## BaY<sub>4</sub>Nb<sub>5</sub> (#123)
ML-r2SCAN results
ω<sub>p</sub>: 3.27 eV

## FeCoRhZn (#216)
ML-r2SCAN results
ω<sub>p</sub>: 5.36 eV

## Zr12TiWC11 (R-3m)
ML-r2SCAN results
ω<sub>p</sub>: 2.72 eV

## BaCa<sub>2</sub>Zn (#139)
ML-r2SCAN results
ω<sub>p</sub>: 2.80 eV